Surrogate-model predictions

NbP (101)/NbRu (101) junction by surrogate r2SCAN+rVV10 => work of separation W_sep 4.1 J m⁻²
LiTl (110)/Ni3Se2 (01-12) junction by surrogate r2SCAN+rVV10 => work of separation W_sep 1.4 J m⁻²
HgPo (110)/NaCl (110) junction by surrogate r2SCAN+rVV10 (remark: this method failed a lab check: work of separation) => work of separation W_sep 0.2 J m⁻²
Pmmn RuB2(100) on Pnma NiSi(111) by surrogate r2SCAN+rVV10 => work of separation W_sep 3.5 J m⁻²